Machine-learning estimates, not calculations

| compound | theory | remark | work of separation [J/m²] |
|---|---|---|---|
| V₃S (110) (I4̄2m)/YPt₂ (111) (Fd3̄m) interface | ML-predicted r2SCAN+rVV10 | - | 3.15 |
| Cmcm CaAg(010) on R32 Ni3S2(01-12) | ML-predicted r2SCAN+rVV10 | - | 2.18 |
| Ia-3 Dy2O3(110) on Pnma LaYO3(001) | ML-predicted r2SCAN+rVV10 | - | 1.61 |
| TbHg (111) (Pm3̄m)/Ta₂Si (112) (I4/mcm) interface | ML-predicted r2SCAN+rVV10 | - | 3.37 |
| V₃Sn (100) (Pm3̄n)/NbN (100) (Fm3̄m) interface | ML-predicted r2SCAN+rVV10 | - | 3.15 |
| Pt₂Si (112) (I4/mmm)/ScGe (111) (Cmcm) interface | ML-predicted r2SCAN+rVV10 | - | 2.53 |
| antifluorite-structured Na₂O (110) covered by Cr (110) | ML-predicted r2SCAN+rVV10 | this method failed a lab check: a work of adhesion's change between two substrates | 1.54 |
| PtCoO₂ (112̄0) (R3̄m)/PtSi (101) (Pnma) interface | ML-predicted r2SCAN+rVV10 | - | 2.33 |
| AlInP₂ (100) (P4̄m2) [zincblende (110)]/AlF₃ (101̄4) (R3̄c) interface | ML-predicted r2SCAN+rVV10 | - | 1.06 |
| P-3m1 HfTe2(0001) on P4/nmm PbClF(001) | ML-predicted r2SCAN+rVV10 | this method failed a lab check: work of separation | 0.2 |
| ZrNi₃ (101̄0) (P6₃/mmc)/Nb₃B₂ (111) (P4/mbm) interface | ML-predicted r2SCAN+rVV10 | - | 5.09 |
| Ti₂AlC (0001) (P6₃/mmc)/SrO (100) (Fm3̄m) interface | ML-predicted r2SCAN+rVV10 | this method failed a lab check: work of separation | 0.85 |